Estimates for ideal, clean interfaces

At the ML-r2SCAN+rVV10 level, a cubic ThSe(100)/cubic ZnAl2O4(100) junction (remark: this method failed a lab check: work of separation) shows a work of separation of 2.77 J/m².
According to ML-r2SCAN+rVV10, P42/mnm SnO2(110) on F-43m BP(110) has a work of separation of 1.54 J/m².
At the ML-r2SCAN+rVV10 level, a monoclinic Ca3WO6(010)/orthorhombic LaLuO3(100) junction shows a work of separation of 2.57 J/m².
At the ML-r2SCAN+rVV10 level, a cubic Al(100)/cubic ScPd3(110) junction shows a work of separation of 4.16 J/m².